Estimates, from a fitted model

For each compound: ML-estimated Youngs modulus [gigapascals]; ML-estimated formation enthalpy [eV atom⁻¹]
Yb1.29In0.71Se2O7 is 76, -2.0
Sc0.35Yb1.65Si2O7 is 192, -3.5
W0.3Zr0.7 is 97, -0.03
C3F2S is 11.6, -0.51